Rough figures, taken from calculations and perturbed at random.

The approximate LDA (VASP, on a learned potential's structure, mesh ang: 32) functional places the segregation energy per defect for a Σ5(310) Mo GB with C_Mo at the compressed site at about -2.75 eV.
For the segregation energy per defect of the 2× supercell of a Σ27(115) Cu GB with S_Cu at the large-volume site, approximate r2SCAN (Ansatz, on a learned potential's structure, mesh ang: 32) yields about -0.46 eV.
Based on approximate r2SCAN, the segregation energy per defect for a (10-13) ruthenium grain boundary decorated with O interstitials in voids 1 and 2 and a substitutional O atom on the compressed lattice site is estimated at about -1.25 eV.
At the approximate r2SCAN (Ansatz, relaxing) level, the segregation energy per defect for the second variant of the Σ7(123) boundary in molybdenum with oxygen occupying interstice 3 is about -2.81 eV.
The segregation energy per defect obtained with approximate HSE06 (VASP, on a learned potential's structure, coarse mesh) for the Cu Σ9(221) GB with interstitial C (site 1) and substitutional O (large-volume site) and S (small-volume site) is -0.81 eV.
The approximate r2SCAN (VASP, on a learned potential's structure, cutoff ev: 450, mesh ang: 32) data give the segregation energy per defect for the Cu Σ11(332) grain boundary with C at interstitial site 1 and O substituted at the loose site as about -0.66 eV.
Note that the approximate r2SCAN (Ansatz, on a learned potential's structure, mesh ang: 32) segregation energy per defect for the Ir Σ5(210) grain boundary with P at interstitial site 1 is -2.27 eV.
When Ir Σ11(113) with S_Ir at the tight GB site (cell ×3) is treated with approximate LDA (Quantum ESPRESSO, on a learned potential's structure), the segregation energy per defect is -0.10 eV.
Approximate r2SCAN (Ansatz, on a learned potential's structure, mesh ang: 32) predicts the segregation energy per defect for a Σ5(210) grain boundary in Mo with O in hole 1 and S in hole 2 and its roomy atom taken out, in a 2-fold cell to be -2.63 eV.
This section concerns the Si-doped Cu Σ17(223) grain boundary (interstitial positions 1 and 2 both occupied), whose segregation energy per defect in approximate r2SCAN is about -0.6 eV.
What does approximate r2SCAN give for the segregation energy per defect of the S-decorated Σ9(221) GB of Mo (interstitial position 2)? about -3.13 eV.
Approximate LDA (VASP, on a learned potential's structure) | a Σ7(123) grain boundary in W with H in hole 1 | segregation energy per defect | -0.90 eV
Approximate HSE06 (Ansatz, on a learned potential's structure, mesh ang: 32) predicts the segregation energy per defect for a Σ5(210) grain boundary in Cu with S in hole 1 to be -1.37 eV.
Entry for a Σ3(112) Rh grain boundary co-doped with S and Cl at interstitial positions 1 and 3 respectively: approximate HSE06 (Ansatz, on a learned potential's structure, coarse mesh) segregation energy per defect = about -1.33 eV.
In the approximate r2SCAN description of a Σ17(410) molybdenum grain boundary with oxygen in interstice 1 and sulfur replacing the host atom at the compact site, the segregation energy per defect is -1.91 eV.
